Rough figures, taken from calculations and perturbed at random

Task: estimate the approximate hybrid DFT (HSE06) result for Sr on Hf's site next to Zr on Hf's site in HfO2 (Pca21) (remark: the host may rearrange around Sr_Hf–Zr_Hf(+1)).
Answer: (+/0) thermodynamic transition level above the valence band edge 0.5 eV